Values estimated by a neural network for materials that may not exist (not simulated directly)

Th3Mo2Os5 (P-6m2) | ML-r2SCAN, quasi-harmonic to first order | mean linear thermal expansion at 300 K by r2SCAN: 6.6 10⁻⁶/K
MnNi6Ge6 (P6/mmm) | ML-r2SCAN, quasi-harmonic to first order | mean linear thermal expansion at 300 K by r2SCAN: 14.3 10⁻⁶/K
Mg4BeSi2NiB4C4 (P3m1) | ML-r2SCAN, quasi-harmonic to first order | mean linear thermal expansion at 300 K by r2SCAN: 7.6 10⁻⁶/K
Sr5Ge2Si (I4/mcm) | ML-r2SCAN | mean linear thermal expansion at 300 K: 15.9 ppm/K
Ti8Br2N2O (P31m) | ML-r2SCAN+rVV10, quasi-harmonic to first order | mean linear thermal expansion at 300 K by r2SCAN: 9.2 10⁻⁶/K
V6NiTe5S7 (Fmm2) | ML-r2SCAN, quasi-harmonic to first order | mean linear thermal expansion at 300 K by r2SCAN: 12.6 10⁻⁶/K
AuBS2 (I-42d) | ML-r2SCAN | mean linear thermal expansion at 300 K: 10.1 ppm/K
Na5Nd4Ge4O16Br (I-4) | ML-r2SCAN, quasi-harmonic to first order | mean linear thermal expansion at 300 K by r2SCAN: 13.5 10⁻⁶/K
In16Co2SiC2 (Cm) | ML-r2SCAN, quasi-harmonic to first order | mean linear thermal expansion at 300 K by r2SCAN: 16.8 10⁻⁶/K
SrFeO3 (Pm-3m) | ML-r2SCAN, quasi-harmonic to first order | mean linear thermal expansion at 300 K by r2SCAN: 15.5 10⁻⁶/K
Mg2Cu2Si4Au9 (I41/a) | ML-r2SCAN | mean linear thermal expansion at 300 K: 15.8 ppm/K
Ba2Ta2O7 (C2/m) | ML-r2SCAN, quasi-harmonic to first order | mean linear thermal expansion at 300 K by r2SCAN: 3.9 10⁻⁶/K
Mg3Sb3Zn2 (P4/mmm) | ML-r2SCAN, quasi-harmonic to first order | mean linear thermal expansion at 300 K by r2SCAN: 20.3 10⁻⁶/K
K8LaTb3Sb12O40 (I4/mmm) | ML-r2SCAN+rVV10 | mean linear thermal expansion at 300 K: 7.1 ppm/K
Rb4AgZn3F12 (Im-3m) | ML-r2SCAN, quasi-harmonic to first order | mean linear thermal expansion at 300 K by r2SCAN: 21.2 10⁻⁶/K
K2Li3AlH3O3 (R3m) | ML-r2SCAN | mean linear thermal expansion at 300 K: 24.1 ppm/K
Ti2Tl2C (P-3m1) | ML-r2SCAN, quasi-harmonic to first order | mean linear thermal expansion at 300 K by r2SCAN: 11.9 10⁻⁶/K
La3MgO (Imm2) | ML-r2SCAN, quasi-harmonic to first order | mean linear thermal expansion at 300 K by r2SCAN: 11.5 10⁻⁶/K
Ta3Cr (Immm) | ML-r2SCAN | mean linear thermal expansion at 300 K: 6.2 ppm/K
SrLaAlO4 (P212121) | ML-r2SCAN, quasi-harmonic to first order | mean linear thermal expansion at 300 K by r2SCAN: 10.2 10⁻⁶/K
ZrCoZn (P-62m) | ML-r2SCAN, quasi-harmonic to first order | mean linear thermal expansion at 300 K by r2SCAN: 11.2 10⁻⁶/K
Sr3YGaO6 (R-3c) | ML-r2SCAN | mean linear thermal expansion at 300 K: 11.8 ppm/K
Cu4Ge (I4/m) | ML-r2SCAN, quasi-harmonic to first order | mean linear thermal expansion at 300 K by r2SCAN: 18.1 10⁻⁶/K
LiNbSe2 (P63/mmc) | ML-r2SCAN+rVV10, quasi-harmonic to first order | mean linear thermal expansion at 300 K by r2SCAN: 13.3 10⁻⁶/K
Na5Ca5Cu2P4O16F9 (I-4) | ML-r2SCAN, quasi-harmonic to first order | mean linear thermal expansion at 300 K by r2SCAN: 18.2 10⁻⁶/K
Sc2C (Fd-3m) | ML-r2SCAN | mean linear thermal expansion at 300 K: 6.6 ppm/K
Tb6Si9Se6Cl10O16 (P2) | ML-r2SCAN, quasi-harmonic to first order | mean linear thermal expansion at 300 K by r2SCAN: 8.5 10⁻⁶/K
Pr4GaPd (Pmc21) | ML-r2SCAN, quasi-harmonic to first order | mean linear thermal expansion at 300 K by r2SCAN: 11.6 10⁻⁶/K
FePd3 (Pm-3m) | ML-r2SCAN | mean linear thermal expansion at 300 K: 13.0 ppm/K
BeGeN2 (Pna21) | ML-r2SCAN, quasi-harmonic to first order | mean linear thermal expansion at 300 K by r2SCAN: 4.1 10⁻⁶/K
Ta2NbN4 (I4/mmm) | ML-r2SCAN+rVV10, quasi-harmonic to first order | mean linear thermal expansion at 300 K by r2SCAN: 6.6 10⁻⁶/K
ZnMgTe2 (P-4m2) | ML-r2SCAN+rVV10 | mean linear thermal expansion at 300 K: 6.6 ppm/K